Estimated by a model fitted to DFT

monoclinic HfO2 (P21/c), P substituting for O paired with a N atom at an interstitial site by ML-estimated HSE06 (remark: shallow levels aren't counted) -> 0/-2 level relative to the VBM 3.43 eV